Machine-learning estimates, not calculations

According to surrogate r²SCAN+rVV10, tetragonal Sn (110)/trigonal ZrTe2 (0001) has an ideal work of separation of 0.4 J m-2.